A fitted model's guesses for real and hypothetical materials (not simulated directly).

Nb1 Ru5 Ti6 (No. 71) by ML-r²SCAN => elastic constant C44 83.6 GPa
Ag1 As1 Be1 Ti1 (No. 216) by ML-r²SCAN => elastic constant C44 41.1 GPa
In2 La3 Pd4 (No. 12) by ML-r²SCAN => elastic constant C44 21.9 GPa
O3 Sc1 Y1 (No. 194) by ML-r²SCAN => elastic constant C44 88.2 GPa
Be6 Ca3 Nb4 O24 Sb2 (No. 82) by ML-r²SCAN => elastic constant C44 86.0 GPa
Pd2 S2 Sc7 (No. 44) by ML-r²SCAN => elastic constant C44 35.5 GPa
F1 K5 Nd4 O16 Si4 (No. 82) by ML-r²SCAN => elastic constant C44 45.3 GPa
Mo2Ni6Rh (C2/m) by ML-r²SCAN => elastic constant C44 137.6 GPa
Er4MgTePb2S8 (C2) by ML-r²SCAN => elastic constant C44 39.0 GPa
In1 La1 Si1 Y1 (No. 38) by ML-r²SCAN => elastic constant C44 35.1 GPa
Ge3 S4 Se1 Y8 (No. 187) by ML-r²SCAN => elastic constant C44 68.6 GPa
As1 Cu1 Eu1 S3 (No. 62) by ML-r²SCAN => elastic constant C44 23.2 GPa